Machine-learning estimates for real and hypothetical materials.

With ML-r²SCAN, we obtain for LaYTeO$_6$ [P-31c] an ε$_s$ of 15.0. Calculations on the (10-10) surface of Zr2TlC [P63/mmc] with ML-r²SCAN yield a work function φ of 3.64 eV. With ML-r2SCAN with HSE06 band edges, we obtain for a film of Zr$_3$Ir on ZnO(10-10) (remark: this method failed a lab check) an E$_c$ − E$_F$ at the interface of -0.23 eV. Calculations on Rb$_2$Mg$_6$TlB$_7$O$_{18}$ [P1] with ML-r²SCAN yield a shear modulus of elasticity of 19.0 GPa.